Within ML-r2SCAN, Ca4Ga4NiPd3 in R3m, No. 160 (remark: without LO-TO splitting) is found to have a top zone-centre optical mode of 230 cm-1. Mg3BeS4 in R3m, No. 160 was studied in ML-B3LYP (remark: without LO-TO splitting), where its top zone-centre optical mode equals 496 cm-1. CaAu2In in Fm-3m, No. 225 was studied in ML-r2SCAN (remark: without LO-TO splitting), where its top zone-centre optical mode equals 175 cm-1. NaZrO(AsO4) in P21/c was studied in ML-r2SCAN (remark: without LO-TO splitting), where its top zone-centre optical mode equals 938 cm-1. Cu2MnSiO4 in Pc, No. 7 was studied in ML-r2SCAN+U (remark: without LO-TO splitting), where its top zone-centre optical mode equals 939 cm-1. RbAs2F7 in P21/c was studied in ML-r2SCAN+rVV10 (remark: without LO-TO splitting), where its top zone-centre optical mode equals 648 cm-1. Ba7SrFe16O32 in P3, No. 143 was studied in ML-r2SCAN0 (remark: without LO-TO splitting), where its top zone-centre optical mode equals 809 cm-1. Within ML-r2SCANh, Ba23SnMo8O48 in P1 (remark: without LO-TO splitting) is found to have a top zone-centre optical mode of 831 cm-1.